Machine-learning estimates, not calculations

HfO2 (Pca21), P on Hf's site next to interstitial Mn
functional: ML-estimated HSE06
remark: shallow levels aren't counted
triple donor level (2+/3+) above E<sub>v</sub>: 2.55 eV